Estimates for ideal, clean interfaces

When α-MoB(001)/cubic LiBr(110) is calculated with surrogate r2SCAN+rVV10 (remark: this method failed a lab check: work of separation), the work of separation is 0.46 J/m².

We ran surrogate r2SCAN+rVV10 on P63/mmc Hf(10-11) on P63/mcm Zr5Si3(10-10) and found that its work of separation is 3.68 J/m².

When F-43m AlAs(110) on I-42d CdGeAs2(100) is calculated with surrogate r2SCAN+rVV10, the work of separation is 0.92 J/m².

We ran surrogate r2SCAN+rVV10 on orthorhombic SrSn(010)/antiperovskite K3AuO(110) (remark: this method failed a lab check: work of separation) and found that its work of separation is 0.71 J/m².

When γ′-Cu3Al(100)/C15 NdMg2(111) is calculated with surrogate r2SCAN+rVV10, the work of separation is 2.36 J/m².

We ran surrogate r2SCAN+rVV10 on tetragonal InBi(001)/rhombohedral BaSnF6(01-12) (remark: this method failed a lab check: work of separation) and found that its work of separation is 0.35 J/m².

We ran surrogate r2SCAN+rVV10 on tetragonal Co2B(101)/rhombohedral RbTmO2(0001) (remark: this method failed a lab check: work of separation) and found that its work of separation is 0.45 J/m².

We ran surrogate r2SCAN+rVV10 on hcp Tl(0001)/rhombohedral KErS2(10-14) (remark: this method failed a lab check: work of separation) and found that its work of separation is 0.53 J/m².